La4Zn2SiPb2Se12 in P-1 was studied in ML-r2SCAN+rVV10, where its predicted band gap equals 2.0 eV.
Within ML-r2SCAN+D4, monoclinic NdSm3Te16Rh4 in C2/m, no. 12 (remark: 4f levels left out) is found to have a predicted band gap of 0.0 eV.
monoclinic K4MgCdPb3F14 in C2/c, no. 15 was studied in ML-DFT-r2SCAN, where its predicted band gap equals 4.7 eV.
Within ML-DFT-PBEsol, orthorhombic Hf2Ir2H in Cmce, no. 64 is found to have a predicted band gap of 0.0 eV.
Within ML-r2SCAN+rVV10, rhombohedral La8P3NSe4 in R-3m, no. 166 is found to have a predicted band gap of 0.0 eV.
Within ML-r2SCAN+rVV10, SrGe2S5 in P-1 is found to have a predicted band gap of 2.0 eV.
monoclinic Na2RuBr6 in P21/c, no. 14 was studied in ML-DFT-r2SCAN, where its predicted band gap equals 0.3 eV.
cubic RbCu2O6 in Fd-3m, no. 227 was studied in ML-DFT-r2SCAN, where its predicted band gap equals 0.0 eV.